# Values estimated by a neural network for known or invented materials (not first-principles results)

## Pmmn Cu3Al(100) on Pm-3m MgPd(100), fit 3
ML-r2SCAN+rVV10 results
remark: this method failed a lab check
separation work: 3.15 J/m²

## R-3m Bi(0001) on P63/m Nb3Se4(10-10)
ML-r2SCAN+rVV10 results
remark: this method failed a lab check
separation work: 0.79 J/m²

## Pb₂ZrTiO₆(110) (I4mm) [perovskite (100)]/NiSi(011) (Pnma) junction
ML-r2SCAN+rVV10 results
remark: this method failed a lab check
separation work: 1.87 J/m²

## PbF₄(001) (I4/mmm)/YSF(101̄0) (P6₃/mmc) junction
ML-r2SCAN+rVV10 results
remark: this method failed a lab check
separation work: 1.02 J/m²

## SrSb₂O₆(112̄0) (P3̄1m)/Ta₂Se(001) (P4/nmm) junction
ML-r2SCAN+rVV10 results
remark: this method failed a lab check
separation work: 0.53 J/m²

## P-4m2 HgCdTe2(100) [zincblende (110)] on R-3c AlF3(0001)
ML-r2SCAN+rVV10 results
remark: this method failed a lab check
separation work: 0.50 J/m²

## MoB₂(101̄4) (R3̄m)/Fe₃Al₂Si₄(010) (Cmcm) junction
ML-r2SCAN+rVV10 results
remark: this method failed a lab check
separation work: 3.48 J/m²

## Pm-3m LiTl(110) on Fd-3m LiGa(111)
ML-r2SCAN+rVV10 results
remark: this method failed a lab check
separation work: 1.02 J/m²

## PbI₂(0001) (P6₃mc) [4H polytype]/CuI(110) (F4̄3m) junction
ML-r2SCAN+rVV10 results
remark: this method failed a lab check
separation work: 0.14 J/m²

## R-3m RbTbSe2(10-14) on Fm-3m Cu(111)
ML-r2SCAN+rVV10 results
remark: this method failed a lab check
separation work: 1.13 J/m²

## La₂TiO₅(001) (Pnma)/MnPt(101) (P4/mmm) junction
ML-r2SCAN+rVV10 results
remark: this method failed a lab check
separation work: 1.53 J/m²

## SrS₂(001) (I4/mcm)/NdSF(001) (P4/nmm) junction, fit 2
ML-r2SCAN+rVV10 results
remark: this method failed a lab check
separation work: 0.81 J/m²

## R-3m GeSb2Te4(0001) on C2/c Bi2Se3O10(100)
ML-r2SCAN+rVV10 results
remark: this method failed a lab check
separation work: 0.20 J/m²

## Ag₃Sn(100) (Pmmn)/MgO(100) (Fm3̄m) junction
ML-r2SCAN+rVV10 results
remark: this method failed a lab check
separation work: 0.56 J/m²

## AgAlSe₂(101) (I4̄2d)/MoS₂(0001) (P6₃/mmc) junction
ML-r2SCAN+rVV10 results
remark: this method failed a lab check
separation work: 0.24 J/m²

## TiO₂(101) (I4₁/amd)/MgS(100) (Fm3̄m) junction, fit 2
ML-r2SCAN+rVV10 results
remark: this method failed a lab check
separation work: 0.62 J/m²

## CoSi₂(110) (Fm3̄m)/CaTe(100) (Fm3̄m) junction
ML-r2SCAN+rVV10 results
remark: this method failed a lab check
separation work: 0.78 J/m²

## WN(101̄0) (P6̄m2)/HfO₂(100) (P4₂/nmc) junction
ML-r2SCAN+rVV10 results
remark: this method failed a lab check
separation work: 1.52 J/m²

## NdMg₂(111) (Fd3̄m)/Cu₂ZnGeSe₄(001) (I4̄2m) junction
ML-r2SCAN+rVV10 results
remark: this method failed a lab check
separation work: 2.49 J/m²

## Li(110) (Im3̄m)/ZrO₂(101) (P4₂/nmc) junction
ML-r2SCAN+rVV10 results
remark: this method failed a lab check
separation work: 1.24 J/m²

## Ge₂Sb₂Te₅(0001) (P3̄m1)/Sr₃P₂O₈(011̄2) (R3̄m) junction, fit 2
ML-r2SCAN+rVV10 results
remark: this method failed a lab check
separation work: 0.30 J/m²

## Fm-3m Au(100) on Pmn21 Ag3PS4(010)
ML-r2SCAN+rVV10 results
remark: this method failed a lab check
separation work: 1.04 J/m²

## NiSb(101̄0) (P6₃/mmc)/In₂O₃(100) (Ia3̄) junction
ML-r2SCAN+rVV10 results
remark: this method failed a lab check
separation work: 1.32 J/m²

## NbN(101̄0) (P6̄m2)/Nb₅Te₄(110) (I4/m) junction
ML-r2SCAN+rVV10 results
remark: this method failed a lab check
separation work: 0.93 J/m²